Formula, Symmetry, Method, K0 [GPa]
Ru₆PdP₄, "P6̄m2, #187", ML-r2SCAN meta-GGA, 257